Machine-learning estimates, not calculations

m-hafnium oxide, nearest-neighbor Cu_i–v_Hf pair | ML-estimated DFT-HSE06 | pair binding energy (v_Hf′′′ + Cu_i•• → (v_Hf-Cu_i)′, > 0 is attractive) 4.41 eV